Estimates for ideal, clean interfaces

formula	method	remark	work of separation [J/m²]
Sr(001) on PbO(001) (litharge structure)	ML-estimated r²SCAN+rVV10	this method failed a lab check: a work of adhesion's change between two substrates	0.4
CaAg(111) (Cmcm) covered by Dy(101̄0) (P6₃/mmc)	ML-estimated r²SCAN+rVV10	-	1.54
Ge(110) (Fd3̄m) covered by NaBr(100) (Fm3̄m)	ML-estimated r²SCAN+rVV10	-	0.21
KPrTe₂(101̄4) (R3̄m) covered by Sm₂O₂S(0001) (P3̄m1)	ML-estimated r²SCAN+rVV10	-	0.6
KLaTe₂(011̄2) (R3̄m) covered by TiRu(100) (Pm3̄m)	ML-estimated r²SCAN+rVV10	this method failed a lab check: work of separation	1.53
TcP₃(100) (Pnma) covered by Zn(0001) (P6₃/mmc)	ML-estimated r²SCAN+rVV10	this method failed a lab check: work of separation	1.23
P63/mmc Ti2AlN(0001) on Pm-3m Ti3AlN(110)	ML-estimated r²SCAN+rVV10	-	4.04
SrNb₂O₆(011) (P2₁/c) covered by Bi₂O₂S(110) (Pnnm)	ML-estimated r²SCAN+rVV10	-	0.76
Ag₂SO₄(011) (Fddd) covered by AgScO₂(0001) (R3̄m)	ML-estimated r²SCAN+rVV10	-	1.21
CaHCl(001) (P4/nmm) covered by NbN(100) (Fm3̄m)	ML-estimated r²SCAN+rVV10	this method failed a lab check: work of separation	0.46
SrSi₆N₈(110) (Imm2) covered by LaBi(100) (Fm3̄m)	ML-estimated r²SCAN+rVV10	this method failed a lab check: work of separation	1.86
RuTe₂(110) (Pa3̄) covered by YIr₂(110) (Fd3̄m)	ML-estimated r²SCAN+rVV10	this method failed a lab check: work of separation	2.75
BaGeF₆(112̄0) (R3̄m) covered by RuGa₂(010) (Fddd)	ML-estimated r²SCAN+rVV10	-	0.41
GaN(101̄0) (P6₃mc) covered by CaSnO₃(011̄2) (R3̄)	ML-estimated r²SCAN+rVV10	-	1.29
Fm-3m Cu(111) on Pnnm RuSb2(010)	ML-estimated r²SCAN+rVV10	this method failed a lab check: work of separation	1.94
ThSe₂(101) (Pnma) covered by LiCl(100) (Fm3̄m)	ML-estimated r²SCAN+rVV10	-	0.13
WSe₂(0001) (P6₃/mmc) covered by Ta₃N₅(110) (Cmcm)	ML-estimated r²SCAN+rVV10	-	0.49
I4/mmm In(110) on I-42d AgAlTe2(110)	ML-estimated r²SCAN+rVV10	this method failed a lab check: work of separation	0.53
TiAl(110) (P4/mmm) covered by TiB₂(101̄2) (P6/mmm)	ML-estimated r²SCAN+rVV10	-	3.85
Al-terminated 211 MAX-type Ta₂AlC(0001) with a TiAl(101) overlayer	ML-estimated r²SCAN+rVV10	this method has passed no lab check, and failed one on pairs that react	3.3
Cu₂ZnSnS₄(100) (I4̄) covered by YGe₃(010) (Cmcm)	ML-estimated r²SCAN+rVV10	this method failed a lab check: work of separation	2.28
Cu(100) (Fm3̄m) covered by LaMg₂(100) (Fd3̄m)	ML-estimated r²SCAN+rVV10	-	2.33
Pd₄S(001) (P4̄2₁c) covered by In(101) (I4/mmm)	ML-estimated r²SCAN+rVV10	-	3.06
Nb₂Se₉(001) (P1̄) covered by Pt(100) (Fm3̄m)	ML-estimated r²SCAN+rVV10	this method failed a lab check: work of separation	1.84